# Approximate values from a learned model

| Formula | Symmetry | Theory | Gap slope with pressure [meV/GPa] |
|---|---|---|---|
| C5H8O5Cd | P21 | ML-r²SCAN+rVV10 | 48 |